# Machine-learning estimates for materials that may not exist (not simulated directly)

According to ML-r²SCAN with HSE06's shift, amorphous Al92La8 oxide (remark: a learned potential made the glass; this method failed a lab check) has an estimated Tauc band gap of 6.3 eV.
According to ML-r²SCAN+rVV10, Os3Sb2S4 [#14] (remark: without LO-TO splitting) has a maximum zone-center phonon frequency (no LO-TO splitting) of 435 cm⁻¹.
At the ML-r²SCAN+rVV10 level, a film of MoS2(0001) (R3m) on V2AlC(10-10) (P6_3/mmc) (remark: this method failed a lab check) shows a separation work of 0.8 J m⁻².
According to ML-r²SCAN with HSE06 band edges, AuIn2 on InGaP2(110) (remark: this method failed a lab check) has a barrier height ΦBn of 1.0 eV.
At the ML-r²SCAN+rVV10 level, the point defect V_Mg^0 in Mg5CuSn3AsSe7 [#121] (Mg-rich regime) shows a formation energy E_f of 2.6 eV.
According to ML-r2SCAN, Ag2ZnS2 [#14] has an ε∞ (r2SCAN) of 7.9.
According to ML-r2SCAN, KNaTiF6 [#15] has an electron band mass of 48 m_e.
At the ML-r2SCAN level, the (0 0 1) face of La3Pt4As2 [#12] shows an electron work function of 3.4 eV.